These calculated values have been blurred a little, so none is exact

4H-SiC (P63mc), Al on Si's site next to P on C's site by approximate HSE06 → E_bind (energy released on pairing) for neutral defects 3.72 eV
θ-aluminum(III) oxide, complex of an O monovacancy and a F atom occupying an O lattice site (VO–FO) by approximate HSE06 → E_bind (energy released on pairing) for neutral defects 0.33 eV
GaN (gallium mononitride), complex of a Zn atom occupying a Ga lattice site and a Sn atom occupying a Ga lattice site (ZnGa–SnGa) by approximate HSE06 → E_bind (energy released on pairing) for Sn_Ga^• + Zn_Ga′ -> (Sn_Ga-Zn_Ga)^× 0.3 eV
beta-gallium sesquioxide (C2/m, #12), complex of an O self-interstitial and a Si atom occupying a Ga lattice site (O_i–Si_Ga) by approximate HSE06 → E_bind (energy released on pairing) for Si_Ga^• + O_i′′ -> (Si_Ga-O_i)′ 0.99 eV
monoclinic hafnium(IV) oxide, complex of a Sr atom occupying a Hf lattice site and a Nb atom occupying a Hf lattice site (SrHf–NbHf) by approximate HSE06 → E_bind (energy released on pairing) for Nb_Hf^• + Sr_Hf′′ -> (Nb_Hf-Sr_Hf)′ 0.97 eV